# Neural-network predictions

monoclinic Ir2Sr9 (P2_1/c, monoclinic), single Sr ↔ Ir site swap, charge: 0; ML-r2SCAN; formation energy of a pair of neighbouring anti-site defects: 2.8 eV